Machine-learning estimates, not calculations

[ML-predicted r2SCAN+rVV10] Mg(0001)/MgWO4(010) (wolframite type) interface (remark: this method failed a lab check: a work of adhesion's change between two substrates): work of separation W_sep = 0.61 J/m^2
[ML-predicted r2SCAN+rVV10] tetragonal Ga2AsP(112) [zincblende (110)] on top of cubic GaP(100): work of separation W_sep = 1.52 J/m^2
[ML-predicted r2SCAN+rVV10] hexagonal PtSb(10-11) on top of β′-TaRu(111): work of separation W_sep = 3.57 J/m^2
[ML-predicted r2SCAN+rVV10] trigonal Te(10-10) on top of orthorhombic Zn2SnO4(100) [spinel (110)]: work of separation W_sep = 0.73 J/m^2
[ML-predicted r2SCAN+rVV10] fcc Rh(100) on top of orthorhombic CsPbBr3(010) (remark: this method failed a lab check: work of separation): work of separation W_sep = 1.28 J/m^2
[ML-predicted r2SCAN+rVV10] Cd(0001)/BaO(001) (rock salt type) interface (remark: this method failed a lab check: a work of adhesion's change between two substrates): work of separation W_sep = 0.66 J/m^2
[ML-predicted r2SCAN+rVV10] hexagonal Be(0001) on top of trigonal BiPO4(0001) (remark: this method failed a lab check: work of separation): work of separation W_sep = 1.27 J/m^2
[ML-predicted r2SCAN+rVV10] Cu3Au-type PaIr3(111) on top of trigonal Se(10-10) (remark: this method failed a lab check: work of separation): work of separation W_sep = 2.58 J/m^2
[ML-predicted r2SCAN+rVV10] cubic TaN(100) on top of tetragonal Ba3In2O6(001) (remark: this method failed a lab check: work of separation): work of separation W_sep = 1.38 J/m^2
[ML-predicted r2SCAN+rVV10] Pnma BaH2(100) on Fm-3m Ba2MgWO6(100): work of separation W_sep = 1.85 J/m^2
[ML-predicted r2SCAN+rVV10] tetragonal Mn2Au(103) on top of cubic AuZn(100): work of separation W_sep = 2.47 J/m^2
[ML-predicted r2SCAN+rVV10] spinel ZnAl2S4(100) on top of Ruddlesden-Popper Ba2ZrS4(001): work of separation W_sep = 0.66 J/m^2
[ML-predicted r2SCAN+rVV10] cubic Ge(110) on top of monoclinic ZnSiO3(110): work of separation W_sep = 1.07 J/m^2
[ML-predicted r2SCAN+rVV10] P4/nmm PaAs2(001) on Fm-3m Ag(100): work of separation W_sep = 1.68 J/m^2
[ML-predicted r2SCAN+rVV10] Cmcm LaRh(010) on R-3 BiI3(01-12) (remark: this method failed a lab check: work of separation): work of separation W_sep = 1.5 J/m^2
[ML-predicted r2SCAN+rVV10] tetragonal ZrSiS(001) on top of double perovskite Ca3WO6(001) (remark: this method failed a lab check: work of separation): work of separation W_sep = 0.83 J/m^2
[ML-predicted r2SCAN+rVV10] monoclinic TaS3(10-1) on top of cubic LaSn3(110): work of separation W_sep = 0.91 J/m^2
[ML-predicted r2SCAN+rVV10] tetragonal TiAl(001) on top of C40 NbGe2(10-11): work of separation W_sep = 3.96 J/m^2
[ML-predicted r2SCAN+rVV10] Cu(001)/Ta2Si(101) (CuAl2 type) interface (remark: this method has passed no lab check, and failed one on pairs that react): work of separation W_sep = 3.74 J/m^2
[ML-predicted r2SCAN+rVV10] orthorhombic KCuO2(010) on top of HfO2(010) (Pbca): work of separation W_sep = 0.32 J/m^2
[ML-predicted r2SCAN+rVV10] Rh(001)/SrMoO3(110) (cubic perovskite type) interface (remark: this method has passed no lab check, and failed one on pairs that react): work of separation W_sep = 2.59 J/m^2
[ML-predicted r2SCAN+rVV10] CoAl(110)/RhSi(001) (FeSi type) interface (remark: this method has passed no lab check, and failed one on pairs that react): work of separation W_sep = 3.45 J/m^2
[ML-predicted r2SCAN+rVV10] Pnma PtSi(011) on P63/m Nb3Se4(11-20): work of separation W_sep = 1 J/m^2
[ML-predicted r2SCAN+rVV10] Cu(111)/VC(110) (rock salt type) interface (remark: this method has passed no lab check, and failed one on pairs that react): work of separation W_sep = 3.71 J/m^2